Approximate values: calculated results with some random noise added.

Estimated hole barrier for the ZnO(0001)/RhPb interface (remark: this method failed its lab check) (approximate r2SCAN with HSE06 band edges): 3.46 eV.
Note that the approximate r2SCAN meta-GGA metastable transition level above valence band (+1/0) for Ga on Al's site next to a vacancy of O in α-Al2O3 (R-3c) is about 2.44 eV.
In this work, the top of the highest hop in which the guest moves for Ni migration by the vacancy mechanism in TiC (Fm-3m, rock-salt, on Ti's site, paired with a vacancy of Ti) (remark: The search reached its limit of time before it had tried every likely hop, so a lower path is likelier than usual; The C atoms round a vacancy of Ti can bond to each other in many ways, of which a search meets only some) at the approximate r2SCAN meta-GGA level is 5.7 eV.
Method: approximate r2SCAN (VASP, relaxed, force limit: 0.01, spin orbit: False); property: shift of the electron barrier; structure: Sb for Ge in the film (site 4, with 1 Ti, 3 Ge and 1 Si as neighbours) at a contact of amorphous Ti0.50(Si,Ge)0.50 on Si0.5Ge0.5, wide sample 8; value: -0.04 eV.
In approximate r2SCAN+rVV10, the work of separation associated with ZrTe3(001) covered by CuSe2(101) is about 0.56 J/m².
The shift of the band offsets (In0.5Ga0.5As less InP) for N in place of As or P at the interface of In0.5Ga0.5As on InP(001) (0.72×10¹⁴ per cm²), according to approximate r2SCAN meta-GGA, is -0.02 eV.
For reference, the approximate r2SCAN (Ansatz, relaxing) segregation energy per defect for a Σ19(331) copper grain boundary containing an interstitial silicon impurity at site 1 is -0.04 eV.
The predicted binding energy (positive if they attract) (between neutral defects) for the Al-Ga pair (Al(Hf)–Ga(Hf)) in ordered Hf0.5Zr0.5O2 (Pc, ordered alloy phase) (remark: the host may rearrange around Al_Hf–Ga_Hf(0)), using approximate HSE06 hybrid DFT, is 1.7 eV.
The transition level above valence band (-2/-3) that approximate HSE06 hybrid DFT assigns to the Ca-Ge pair (Ca(Y)–Ge(Y)) in cubic yttrium oxide (remark: some electrons of Ca_Y–Ge_Y(-3) may be the host's own) is about 5.29 eV.
For the InxAl1−xAs (x = 0.5625)/AlAs1−xSbx (x = 0.5) interface (substrate: In0.5625Al0.4375As(001)), the approximate HSE06 + spin-orbit coupling electron barrier from the first layer into the second is 0.51 eV.
Here the segregation energy from the bulk for indium replacing silicon at site 2 (surrounded by 1 Ti and 4 Si) in atomic plane 2 of sample 7 of an amorphous Ti0.50Si0.50 contact on silicon is given by approximate HSE06 + spin-orbit coupling as -1.5 eV.
Evaluating the metastable transition level above valence band (0/-1) for Zr on La's site next to interstitial O in hexagonal La2O3 (P-3m1) with approximate HSE06 hybrid DFT gives 0.8 eV.
If you need the migration barrier (in all three dimensions) for Cr(i) migration in bixbyite scandium oxide (+3 charge state, unpaired electrons: 3) (remark: r2SCAN's barrier changed by -0.40 eV from the smaller supercell to the larger, so it may not be converged in the cell's size), approximate HSE06 hybrid DFT gives 2.09 eV.
The approximate r2SCAN meta-GGA functional places the vacancy formation energy for vacancy-assisted diffusion of substitutional Ta on Ir sites in iridium (Ir) at about 1.70 eV.
